Within ML-HSE06 + spin-orbit coupling, Ga8SbP7 in F-43m is found to have an average electron effective mass of 0.29 m0.
KIBrF in R3m was studied in ML-r²SCAN+rVV10, where its average electron effective mass equals 0.70 m0.
Within ML-r²SCAN+rVV10, VTlRb2Se4 in I-42m is found to have an average electron effective mass of 1.87 m0.
Y2H2Br3Cl in P3m1 was studied in ML-r²SCAN+rVV10, where its average electron effective mass equals 1.86 m0.